ML estimates for real and hypothetical materials (not calculations).

With ML-r2SCAN+rVV10, we obtain for PdAs2S4 in P-3m1 a shear modulus of 18.0 GPa.
Calculations on K3Al4Cu3Pt3S15 in C2/c with ML-DFT (r2SCAN) yield a shear modulus of 20.2 GPa.